Machine-learning estimates for materials that may not exist (not simulated directly).

Q: What does ML-r2SCAN+rVV10 give for Ba$_{6}$NPSb$_{2}$ [P2$_{1}$/c, monoclinic]?
A: The hole mass is 1.2 m_e.

Q: What does ML-HSE06 give for S on O's site in ZnCO3 [R-3c] (remark: further charges may be stable)?
A: The transition level above valence band (+1/0) is 1.1 eV.

Q: What does ML-r2SCAN give for the (100) surface of Y3Ge2 [P4/mbm]?
A: The work function is 3.2 eV.

Q: What does ML-r2SCAN+U give for ClHoO$_{3}$Se [Pnma, orthorhombic]?
A: The bulk modulus is 47 GPa.

Task: estimate the ML-r2SCAN with hybrid band edges result for an a-Si$_{0.5}$Sn$_{0.5}$O$_{1.71}$Ba$_{0.19}$/gallium nitride gate stack (remark: a learned potential made the glass; this method failed a lab check).
Answer: electron barrier 0.8 eV

Task: estimate the ML-r2SCAN result for a dilute Ta dopant in rhenium [P6$_{3}$/mmc, hexagonal].
Answer: heat of solution from its element -0.3 eV

Task: estimate the ML-r2SCAN+rVV10 result for MnInZrTe$_{3}$ (manganese indium zirconium telluride) [Cmcm, orthorhombic].
Answer: predicted band gap 0.0 eV

Task: estimate the ML-r2SCAN on a learned potential's paths result for migration of the boron vacancy in titanium diboride [P6$_{3}$/mmc, hexagonal] (path: the easiest).
Answer: migration barrier 1.5 eV